Estimated by a model fitted to DFT

We ran ML-HSE06 hybrid DFT on O-site Cl complexed with Zr-site Be in monoclinic zirconium oxide and found that its E_bind for neutral defects (isolated defects minus complex) is 5.44 eV.
When a Cl interstitial defect complexed with a Be interstitial defect in indium(III) phosphide is calculated with estimated HSE06 hybrid DFT, the E_bind for (Be_i-Cl_i) (q = +3) from Be_i (q = +2) + Cl_i (q = +1) (isolated defects minus complex) is -0.25 eV.
We ran ML-predicted HSE06 hybrid DFT on Au on Ge's site next to B on Ge's site in diamond-cubic Ge [Fd-3m] and found that its E_bind for (Au_Ge-B_Ge) (q = -1) from Au_Ge (q = 0) + B_Ge (q = -1) (isolated defects minus complex) is -0.11 eV.
When Si on Ga's site next to a vacancy of Ga in InGaZnO4 [P2/m] (an ordered alloy) is calculated with ML-estimated HSE06 hybrid DFT, the E_bind for (Si_Ga-V_Ga) (q = +1) from Si_Ga (q = +1) + V_Ga (q = 0) (isolated defects minus complex) is 0.59 eV.
We ran estimated HSE06 hybrid DFT on a native In interstitial complexed with In-site Cu in bixbyite indium sesquioxide [No. 206] and found that its E_bind for (Cu_In-In_i) (q = +2) from Cu_In (q = -1) + In_i (q = +3) (isolated defects minus complex) is 2.85 eV.
When a Li interstitial defect complexed with an O vacancy in baddeleyite-type hafnium dioxide is calculated with ML-predicted HSE06 hybrid DFT, the E_bind for (V_O-Li_i) (q = -1) from V_O (q = -1) + Li_i (q = 0) (isolated defects minus complex) is 1.51 eV.
When B-site La complexed with N-site Ga in c-boron nitride is calculated with ML-estimated HSE06 hybrid DFT, the E_bind for neutral defects (isolated defects minus complex) is 1.41 eV.
We ran surrogate HSE06 hybrid DFT on interstitial H next to interstitial Si in diamond cubic Si [Fd-3m] and found that its E_bind for (H_i-Si_i) (q = +1) from H_i (q = +1) + Si_i (q = 0) (isolated defects minus complex) is 2.53 eV.
When Mg on Sn's site next to Mg on Sn's site in rutile SnO2 [P42/mnm] is calculated with surrogate HSE06 hybrid DFT, the E_bind for (Mg_Sn-Mg_Sn) (q = +1) from Mg_Sn (q = 0) + Mg_Sn (q = +1) (isolated defects minus complex) is 1.41 eV.
We ran ML-HSE06 hybrid DFT on a Li interstitial defect complexed with As-site Cl in aluminium arsenide and found that its E_bind for (Cl_As-Li_i) (q = +3) from Cl_As (q = +2) + Li_i (q = +1) (isolated defects minus complex) is -0.75 eV.
When Si-site P complexed with Si-site Be in 3C-carborundum is calculated with ML-estimated HSE06 hybrid DFT, the E_bind for Fermi level in the middle of the gap (isolated defects minus complex) is 0.86 eV.
When W at a substitutional site complexed with N at a substitutional site in diamond (carbon) is calculated with estimated HSE06 hybrid DFT, the E_bind for (N_C-W_C) (q = +1) from N_C (q = 0) + W_C (q = +1) (isolated defects minus complex) is 3.44 eV.
We ran ML-predicted HSE06 hybrid DFT on a W vacancy complexed with Se-site F in 2H-tungsten(IV) selenide and found that its E_bind for Fermi level in the middle of the gap (isolated defects minus complex) is 2.18 eV.
We ran surrogate HSE06 hybrid DFT on a Cr interstitial defect complexed with Ga-site Mn in gallium(III) nitride and found that its E_bind for neutral defects (isolated defects minus complex) is 2.68 eV.
When La-site Y complexed with La-site Na in rhombohedral lanthanum aluminum oxide [No. 167] is calculated with ML-estimated HSE06 hybrid DFT, the E_bind for (Na_La-Y_La) (q = +1) from Na_La (q = +1) + Y_La (q = 0) (isolated defects minus complex) is 0.24 eV.
When Al-site Zn complexed with Al-site W in α-aluminium oxide is calculated with ML-estimated HSE06 hybrid DFT, the E_bind for (W_Al-Zn_Al) (q = +2) from W_Al (q = +3) + Zn_Al (q = -1) (isolated defects minus complex) is 1.44 eV.
When Ga-site Mo complexed with O-site Cl in monoclinic gallia is calculated with ML-estimated HSE06 hybrid DFT, the E_bind for (Cl_O-Mo_Ga) (q = +4) from Cl_O (q = +1) + Mo_Ga (q = +3) (isolated defects minus complex) is -1.36 eV.
We ran ML-HSE06 hybrid DFT on As on Zn's site next to W on Zn's site in zinc-blende ZnS [F-43m] and found that its E_bind for (As_Zn-W_Zn) (q = +2) from As_Zn (q = +1) + W_Zn (q = +1) (isolated defects minus complex) is -0.15 eV.
We ran ML-HSE06 hybrid DFT on a Cu interstitial defect complexed with O-site C in hafnon (hafnium orthosilicate) and found that its E_bind for (C_O-Cu_i) (q = +3) from C_O (q = +2) + Cu_i (q = +1) (isolated defects minus complex) is 0.45 eV.
When Zn-site Y complexed with Se-site Cl in zinc(II) selenide is calculated with surrogate HSE06 hybrid DFT, the E_bind for (Cl_Se-Y_Zn) (q = +2) from Cl_Se (q = +1) + Y_Zn (q = +1) (isolated defects minus complex) is -0.28 eV.
When a C interstitial defect complexed with Al-site Mg in aluminium nitride is calculated with surrogate HSE06 hybrid DFT, the E_bind for (Mg_Al-C_i) (q = -1) from Mg_Al (q = -1) + C_i (q = 0) (isolated defects minus complex) is 0.49 eV.
We ran surrogate HSE06 hybrid DFT on an O vacancy complexed with Ti-site W in anatase titania [No. 141] and found that its E_bind for (W_Ti-V_O) (q = +3) from W_Ti (q = +1) + V_O (q = +2) (isolated defects minus complex) is -0.13 eV.
We ran ML-HSE06 hybrid DFT on a Fe interstitial defect complexed with a Be interstitial defect in rutile germanium oxide [No. 136] and found that its E_bind for neutral defects (isolated defects minus complex) is 0.77 eV.
When a F interstitial defect complexed with Y-site Li in cubic yttrium(III) oxide is calculated with ML-estimated HSE06 hybrid DFT, the E_bind for Fermi level in the middle of the gap (isolated defects minus complex) is -0.31 eV.